{"formula": "Sr2Si2AsP3", "sg": "#5", "case": "As monovacancy (V_As)", "xc": "ML-HSE", "remark": "further charges may be stable", "ε(0/-) − Ev [eV]": 1.1}
{"formula": "TiAl(101)/Sr-terminated orthorhombic perovskite-structured SrSnO3(010) interface", "xc": "ML-r²SCAN+rVV10 with HSE06 band edges", "Schottky barrier to the conduction band [eV]": -0.2}
{"formula": "Ag3Ir on top of a-ZrO2", "xc": "ML-r²SCAN", "remark": "a learned potential made the glass; this method failed a lab check", "effective workfunction Φ_eff [eV]": 4.1}
{"formula": "MgRuZn3", "sg": "#63", "xc": "ML-r²SCAN", "formation energy from the elements [eV per atom]": -0.1}
{"formula": "Fe5Be", "sg": "#65", "xc": "ML-r²SCAN", "formation energy from the elements [eV per atom]": 0.0}
{"formula": "Co2TiAl", "sg": "#225", "xc": "ML-GGA-PBEsol", "resistivity ρ at 300 K [uOhm cm]": 11}
{"formula": "tetragonal Ta2Ni(110)/monoclinic AlNbO4(110)", "xc": "ML-r²SCAN+rVV10 with HSE06 band edges", "remark": "this method failed a lab check", "Schottky barrier to the conduction band [eV]": 0.7}
{"formula": "NbWB2", "sg": "#26", "xc": "ML-r²SCAN", "estimated band gap Eg [eV]": 0.0}
{"formula": "Nb4VO12", "sg": "#1", "case": "neutral vanadium monovacancy (v_V), under vanadium-rich conditions", "xc": "ML-r²SCAN", "formation enthalpy [eV]": 8.4}
{"formula": "Ga3SnRu4", "sg": "P2", "xc": "ML-HSE06, on the structure from r²SCAN", "HSE06 electronic dielectric constant": 14}
{"formula": "CuGaTeS", "sg": "#9", "case": "Te-site N (N_Te)", "xc": "ML-r²SCAN with HSE06 band edges", "remark": "further charges may be stable", "ε(0/-) − Ev [eV]": 0.0}
{"formula": "CoBa3Ge8", "sg": "#221", "xc": "ML-r²SCAN", "αV/3 at 300 K [ppm/°C]": 17}
{"formula": "GeSiSe glass (atomic ratio Ge:Si:Se = 27:22:51)", "xc": "ML-HSE", "remark": "a learned potential made the glass", "estimated electronic gap not counting tail states [eV]": 2.1}
{"formula": "Ge–Al–Te–W–O glass (13.4 at.% Ge, 10.6 at.% Al, 7.9 at.% Te, 2.4 at.% W and 65.7 at.% O)", "xc": "ML-r²SCAN with HSE06's shift", "remark": "a learned potential made the glass; this method failed a lab check", "estimated Tauc band gap [eV]": 4.3}
{"formula": "Y5AuZn4", "sg": "P4/mmm", "case": "(100) surface", "xc": "ML-r²SCAN", "work function Φ [eV]": 3.7}
{"formula": "Ag2PtSn2", "sg": "#127", "xc": "ML-r²SCAN", "estimated band gap Eg [eV]": 0.0}